However they are worded, all statements below give machine-learned estimates of the named method's results, not calculations or measurements. Some random noise has been added.

Result for a defect pair of N in an interstitial position and a vacant Zn site in zincblende ZnSe (F-43m, cubic), ML-predicted hybrid DFT (HSE06) level, binding energy (positive if they attract) (between neutral defects): about 1.28 eV.
For a pair made of vanadium at an interstitial site and hafnium at an interstitial site in zinc blende CdTe, the binding energy (positive if they attract) (between neutral defects) at the ML-predicted hybrid DFT (HSE06) level of theory is about 2.2 eV.
For reference, the ML-predicted hybrid DFT (HSE06) binding energy of the complex (neutral pair from neutral constituents, energy released on pairing) for substitutional La on the Si site next to the F interstitial in hafnon (HfSiO4) is about 1.4 eV.
Method: ML-predicted hybrid DFT (HSE06); property: complex binding energy (positive if bound) for neutral defects; structure: substitutional Co on the Hf site next to the O self-interstitial in o-HfO$_2$ (Pca2$_1$); value: about 0.9 eV.
What does ML-predicted hybrid DFT (HSE06) give for the binding energy (separated minus paired, all defects neutral) of Cl substituting for S directly beside F substituting for S in 1L MoS2? 1.1 eV.
The value we adopt for the ML-predicted hybrid DFT (HSE06) Eb (neutral defects, positive = bound) of Sn on Y's site next to interstitial Li in cubic Y2O3 (Ia-3) is about 0.3 eV.
